Crystal	Symmetry	Theory	Predicted band gap Eg [eV]
rhombohedral YCu9In2	No. 166	ML-r2SCAN meta-GGA	0.0
orthorhombic LaHfO2N	No. 24	ML-r2SCAN meta-GGA	2.8
hexagonal La3MnAl3Sn2	No. 189	ML-r2SCAN meta-GGA	0.0
triclinic Cs23Ba3GdV4F48	No. 1	ML-r²SCAN+U	1.4